Compound & Symmetry & Theory & Imaginary part of the interband dielectric function at 3 eV \\
\hline
AgPd$_{2}$S$_{4}$ & Fd$\bar{3}$m, cubic & ML-r2SCAN meta-GGA & 11.0 \\